crystal	space group	case	functional	remark	result
Mo-terminated MoB2(0001)–Fe(110) interface	-	-	ML-r2SCAN+rVV10	this method failed a lab check	interface separation energy 5.1 J/m²
CuGa3ZnAl	Cmcm, No. 63	-	ML-r2SCAN meta-GGA	-	bare plasma frequency ωpl 7.1 eV
Rb3K3HgBr8	R-3m	(0001) surface	ML-r2SCAN+rVV10	-	γ_surf 0.2 J/m²
NdTaO4	P2, No. 3	native tantalum interstitial	ML-HSE06 hybrid DFT	further charges may be stable; 4f levels left out	(0/−) defect level above the top of the valence band 4.7 eV
NbCo4Sn2Ge2B2	Pm	-	ML-r2SCAN meta-GGA	-	ΔHf -0.1 eV atom⁻¹
Sr3VSe5	Pnma	V on Se's site, in the growth that favours it most	ML-r2SCAN with HSE06 band edges	further charges may be stable	defect formation energy at mid-gap 2.9 eV
K3LaIr6Se12	I4mm, No. 107	-	ML-r2SCAN+rVV10	-	effective mass (holes) 1.5 m₀
Lu3In gate on Al2O3, with 2 O/nm² at the interface	-	-	ML-r2SCAN meta-GGA	a learned potential made the glass; this method failed a lab check	EWF 3.4 eV
Nb19Ge5	Pmmm, No. 47	(013) facet	ML-r2SCAN meta-GGA	-	γ_surf 2.2 J/m²
a-ZnSbS (atomic ratio Zn:Sb:S = 20:45:35)	-	-	ML-r2SCAN with HSE06's shift	a learned potential made the glass; this method failed a lab check	predicted Tauc band gap 0.7 eV
TaNi6In	P4/mmm, No. 123	-	ML-r2SCAN meta-GGA	-	ΔHf -0.2 eV atom⁻¹
tetragonal Bi2OS2(001)/trigonal HfS2(0001)	-	-	ML-r2SCAN+rVV10	this method failed a lab check	work of separation per unit area 0.3 J/m²
Cs2HgSiSe4	C2/c	(100) surface	ML-r2SCAN+rVV10	-	γ_surf 0.3 J/m²
Cs3Li2CuSeS2	Pmma, No. 51	iodine substitutional on selenium	ML-r2SCAN with HSE06 band edges	further charges may be stable	(+/0) defect level above the top of the valence band 2.4 eV
CsCu2NbSe4	Ama2, No. 40	copper on the cesium site	ML-r2SCAN+rVV10 with HSE06 band edges	further charges may be stable	(0/−) defect level above the top of the valence band 2.1 eV
TiVRh2	Amm2, No. 38	-	ML-r2SCAN meta-GGA	-	electron-phonon resistivity at 300 K 50 μΩ-cm
hcp Lu(0001)/trigonal MgO2H2(0001)	-	-	ML-r2SCAN+rVV10	this method failed a lab check	work of separation per unit area 0.8 J/m²
Na0.5Ag0.5Ta0.5Nb0.5O3/CaGeO3 heterojunction on YGaO3(001)	-	-	an ML model of a dielectric-dependent hybrid + spin-orbit coupling	this method failed a lab check	band offset VBM(first layer) − VBM(second layer) 1.0 eV
VRh3/diamond(110) stack	-	-	ML-r2SCAN meta-GGA	-	interfacial energy σ 4.0 J/m²
orthorhombic BaGeO3(001) on a hexagonal perovskite Ba5Nb4O15(0001) substrate	-	-	ML-r2SCAN+rVV10 with HSE06 band edges	-	band offset VBM(film) − VBM(substrate) -0.2 eV
Fm-3m Al(100) on P3121 GeO2(10-11)	-	-	ML-r2SCAN+rVV10 with HSE06 band edges	this method failed a lab check	Schottky barrier height for electrons 0.3 eV
V12Ga3C8	P6_3/mcm, No. 193	(10-10) facet	ML-r2SCAN meta-GGA	-	vacuum work function 4.3 eV
a-Y–Si–O (36.2 at.% Y, 3.1 at.% Si and 60.6 at.% O)	-	-	ML-r2SCAN+rVV10	a learned potential made the glass	dens. 5.0 g/cm^3
Co3Be gate on ZrO2	-	-	ML-r2SCAN meta-GGA	a learned potential made the glass; this method failed a lab check	EWF 4.2 eV
YRh2 on AlN(000-1)	-	-	ML-r2SCAN with HSE06 band edges	this method failed a lab check	Schottky barrier height for electrons 1.6 eV
BaGa2SeTe3	P1, No. 1	-	ML-r2SCAN and HSE06	-	εs 12
amorphous Mo51Cu24Nb18Co7	-	-	ML-r2SCAN meta-GGA	a learned potential made the glass	energy of formation from the elements 0.3 eV atom⁻¹
cubic ZrRu(110)/hexagonal MoSe2(0001)	-	-	ML-r2SCAN+rVV10	this method failed a lab check	work of separation per unit area 1.4 J/m²
a-Al–Nb–O (18.6 at.% Al, 15.3 at.% Nb and 66.1 at.% O)	-	-	ML-r2SCAN+rVV10	a learned potential made the glass	dens. 4.0 g/cm^3
a-AsSeS (atomic ratio As:Se:S = 5:5:90)	-	-	ML-r2SCAN with HSE06's shift	a learned potential made the glass; this method failed a lab check	predicted Tauc band gap 2.4 eV
Ca15MoC8	P3m1, No. 156	-	ML-r2SCAN meta-GGA	-	ΔHf -0.1 eV atom⁻¹
InTaF6	R-3	Hf on In's site, in the growth that favours it most	ML-r2SCAN with HSE06 band edges	further charges may be stable	defect formation energy at mid-gap 2.8 eV